{"formula": "Pt₅Ir₂Co₃Sc₃Ba₆", "sg": "No. 11", "xc": "ML-DFT (r2SCAN)", "bulk resistivity at room temperature [micro-ohm cm]": 88}
{"formula": "SrSn4Se8", "sg": "R-3m", "xc": "ML-DFT (r2SCAN)", "bulk resistivity at room temperature [micro-ohm cm]": 102}
{"formula": "In₆Ni₆Mg", "sg": "No. 71", "xc": "ML-DFT (r2SCAN)", "bulk resistivity at room temperature [micro-ohm cm]": 17.5}
{"formula": "ordered Ta₀.₅Nb₀.₅Ir₃", "sg": "No. 123", "xc": "ML-DFT (r2SCAN)", "bulk resistivity at room temperature [micro-ohm cm]": 9.6}
{"formula": "Au₇HgCu₆Al₂Nd", "sg": "No. 65", "xc": "ML-DFT (r2SCAN)", "bulk resistivity at room temperature [micro-ohm cm]": 15.7}
{"formula": "Ag₂GaS₂", "sg": "No. 139", "xc": "ML-DFT (r2SCAN)", "bulk resistivity at room temperature [micro-ohm cm]": 35.9}
{"formula": "Ge₃SbIrPt₄Rh₃", "sg": "No. 99", "xc": "ML-PBEsol with spin–orbit coupling", "bulk resistivity at room temperature [micro-ohm cm]": 19.6}
{"formula": "Sc6P2O2Ta", "sg": "C2/m", "xc": "ML-DFT-PBEsol", "bulk resistivity at room temperature [micro-ohm cm]": 87}
{"formula": "Ca₃Zn₂Ge₂₀Rh₃₀", "sg": "No. 187", "xc": "ML-DFT (r2SCAN)", "bulk resistivity at room temperature [micro-ohm cm]": 43.2}
{"formula": "Ga₇Ni₅Ca", "sg": "No. 44", "xc": "ML-DFT-PBEsol", "bulk resistivity at room temperature [micro-ohm cm]": 28.0}
{"formula": "InNi₂Te₃", "sg": "No. 164", "xc": "ML-DFT (r2SCAN)", "bulk resistivity at room temperature [micro-ohm cm]": 43.0}
{"formula": "Y4GeSiC", "sg": "Cmcm", "xc": "ML-DFT (r2SCAN)", "bulk resistivity at room temperature [micro-ohm cm]": 101}